Estimates for ideal, clean interfaces

formula	functional	remark	result
Cu3Au(111)/TaN-terminated Ta2N(11−21)	ML-estimated r²SCAN+rVV10	this method has passed no lab check, and failed one on pairs that react	work of interfacial separation per unit area 3.21 J m⁻²
fcc Pd(110)/cubic RbBr(110) stack	ML-estimated r²SCAN+rVV10	this method failed a lab check: work of separation	interface separation energy 0.71 J m⁻²
Imm2 Cu2SnTe3(010) on Pca21 ZrO2(100)	ML-estimated r²SCAN+rVV10	this method failed a lab check: work of separation	interface separation energy 0.31 J m⁻²
fcc Rh(111)/trirutile Bi2MgO6(100) stack	ML-estimated r²SCAN+rVV10	this method failed a lab check: work of separation	interface separation energy 3.2 J m⁻²
cubic ZrRh3(110)/C15 ZrW2(100) stack	ML-estimated r²SCAN+rVV10	-	interface separation energy 5.52 J m⁻²
tetragonal ZnGa2Se4(100)/orthorhombic antiperovskite Ba3GeO(010) stack	ML-estimated r²SCAN+rVV10	-	interface separation energy 0.85 J m⁻²
tetragonal Hf2Ge(112)/WC-type ZrTe(10-10) stack	ML-estimated r²SCAN+rVV10	-	interface separation energy 1.42 J m⁻²
tetragonal YSi2(001)/WC-type MoP(0001) stack	ML-estimated r²SCAN+rVV10	-	interface separation energy 4.8 J m⁻²
P-62m Pd2Ge(10-10) on Fm-3m Co2MnSi(110)	ML-estimated r²SCAN+rVV10	-	interface separation energy 3.26 J m⁻²
Fm-3m TaC(100) on F-43m AlAs(110)	ML-estimated r²SCAN+rVV10	this method failed a lab check: work of separation	interface separation energy 0.9 J m⁻²
Fm-3m RbI(110) on P2/c GdTaO4(001)	ML-estimated r²SCAN+rVV10	-	interface separation energy 0.35 J m⁻²
fcc Ag(100)/cubic LaPb3(111) stack	ML-estimated r²SCAN+rVV10	-	interface separation energy 1.57 J m⁻²
CrB-type TaB(010)/fluorite-type HgF2(111) stack	ML-estimated r²SCAN+rVV10	this method failed a lab check: work of separation	interface separation energy 4.13 J m⁻²
Nb(110)/ZrSi(210)	ML-estimated r²SCAN+rVV10	this method has passed no lab check, and failed one on pairs that react	work of interfacial separation per unit area 3.58 J m⁻²
cubic Fe(110)/β-W(100) stack	ML-estimated r²SCAN+rVV10	-	interface separation energy 5.36 J m⁻²
Fm-3m NiSi2(111) on P63/m Nb3S4(10-10)	ML-estimated r²SCAN+rVV10	-	interface separation energy 1.64 J m⁻²
Fm-3m InTe(110) on Fm-3m Cs2ZrCl6(110)	ML-estimated r²SCAN+rVV10	this method failed a lab check: work of separation	interface separation energy 0.17 J m⁻²
cubic LaS(100)/cubic La(100) stack	ML-estimated r²SCAN+rVV10	-	interface separation energy 1.23 J m⁻²
cubic ScPt3(110)/rocksaline MgMoN2(0001) stack	ML-estimated r²SCAN+rVV10	this method failed a lab check: work of separation	interface separation energy 2.95 J m⁻²
orthorhombic Nb2B3(010)/cubic BaNbO3(100) stack	ML-estimated r²SCAN+rVV10	-	interface separation energy 2.6 J m⁻²
fcc Pd(100)/tetragonal Ta3B2(111) stack	ML-estimated r²SCAN+rVV10	-	interface separation energy 5.08 J m⁻²
hcp Er(0001)/cubic SrO(100) stack	ML-estimated r²SCAN+rVV10	this method failed a lab check: work of separation	interface separation energy 1.21 J m⁻²
tetragonal Ti2N(210)/bcc Na(110) stack	ML-estimated r²SCAN+rVV10	-	interface separation energy 1.08 J m⁻²
α2-Ti3Al(10-10)/cubic ZrIr3(111) stack	ML-estimated r²SCAN+rVV10	-	interface separation energy 5.41 J m⁻²